Approximate values: calculated results with some random noise added.

The vacancy formation energy (VFE) for the Al–vacancy pair moving on the Mo sublattice in Mo (molybdenum) (Im-3m, cubic, bcc), according to approximate r2SCAN, is 2.96 eV.
Based on approximate r2SCAN, the vacancy formation energy (VFE) for the vanadium–vacancy pair moving on the Cu sublattice in Cu (copper) (Fm-3m, cubic, fcc) is estimated at 1.38 eV.
Evaluating the vacancy formation energy (VFE) for the Ru–vacancy pair moving on the Pt sublattice in Pt (platinum) (Fm-3m, cubic, fcc) (remark: The final single points moved r2SCAN's barrier by -0.27 eV, so it depends on the k-points, or on which electronic state a run finds) with approximate r2SCAN gives about 0.8 eV.
If approximate r2SCAN is used for the Ag–vacancy pair moving on the Ir sublattice in Ir (iridium) (Fm-3m, cubic, fcc), the resulting vacancy formation energy (VFE) is about 1.8 eV.
If approximate r2SCAN is used for the Re–vacancy pair moving on the Ag sublattice in Ag (metallic silver) (Fm-3m, cubic, fcc) (remark: The lowest form has the vacancy as far from the guest as the definition allows, so they may repel, and be kept together only by the definition), the resulting vacancy formation energy (VFE) is 0.7 eV.
[approximate r2SCAN] The vacancy formation energy (VFE) for the Pd–vacancy pair moving on the Ir sublattice in Ir (iridium) (Fm-3m, cubic, fcc) is 1.76 eV.
Based on approximate r2SCAN, the vacancy formation energy (VFE) for the Pd–vacancy pair moving on the Ag sublattice in Ag (metallic silver) (Fm-3m, cubic, fcc) is estimated at about 0.6 eV.
For the Mg–vacancy pair moving on the Ir sublattice in Ir (iridium) (Fm-3m, cubic, fcc), the approximate r2SCAN vacancy formation energy (VFE) is about 1.49 eV.
In this work, the vacancy formation energy (VFE) for the Zr–vacancy pair moving on the Pt sublattice in Pt (platinum) (Fm-3m, cubic, fcc) at the approximate r2SCAN level is about 0.48 eV.
With the approximate r2SCAN functional, the vacancy formation energy (VFE) for the Pt–vacancy pair moving on the Ni sublattice in Ni (nickel) (Fm-3m, cubic, fcc) works out to about 1.47 eV.
Next is Co migration by the vacancy mechanism in Ir (Fm-3m, fcc, on Ir's site, paired with a vacancy of Ir), where approximate r2SCAN puts the vacancy formation energy (VFE) at about 1.75 eV.
Applied to the Ag–vacancy pair moving on the Ti sublattice in Ti (titanium) (P6$_{3}$/mmc, hexagonal, hcp), approximate r2SCAN gives the vacancy formation energy (VFE) as 2.1 eV.
We report the approximate r2SCAN vacancy formation energy (VFE) for the Cu–vacancy pair moving on the Ru sublattice in Ru (elemental ruthenium) (P6$_{3}$/mmc, hexagonal, hcp) as 2.74 eV.
Evaluating the vacancy formation energy (VFE) for the Ti–vacancy pair moving on the Pt sublattice in Pt (platinum) (Fm-3m, cubic, fcc) (remark: The lowest form has the vacancy as far from the guest as the definition allows, so they may repel, and be kept together only by the definition) with approximate r2SCAN gives 0.7 eV.
In approximate r2SCAN, the vacancy formation energy (VFE) associated with the Zr–vacancy pair moving on the Pt sublattice in Pt (platinum) (Fm-3m, cubic, fcc) is about 0.7 eV.
At the approximate r2SCAN level, the vacancy formation energy (VFE) for the W–vacancy pair moving on the Al sublattice in Al (aluminium) (Fm-3m, cubic, fcc) is about 0.65 eV.
The short answer is that the approximate r2SCAN vacancy formation energy (VFE) for the W–vacancy pair moving on the Ti sublattice in Ti (titanium) (P6$_{3}$/mmc, hexagonal, hcp) is about 3.01 eV.
